Surrogate-model predictions

formula, method, remark, work of separation [J/m²]
tetragonal Fe2B(101) on top of β-PbF2(111), estimated r2SCAN+rVV10, this method failed a lab check: work of separation, 0.92
R-3m PdCoO2(0001) on R-3c GaF3(0001), estimated r2SCAN+rVV10, this method failed a lab check: work of separation, 2.21